* Nd₈Te₇Ir₈S (space group No. 123): ML-r2SCAN+rVV10 plasma frequency 2.5 eV
* Mg₀.₀₆₂₅Cd₀.₉₃₇₅Te/Hg₀.₃₇₅Cd₀.₆₂₅S₀.₂₅Te₀.₇₅ interface grown on CdTe(001): ML-HSE06 + SOC (remark: this method failed a lab check) barrier height for electrons going from the first layer to the second layer -0.7 eV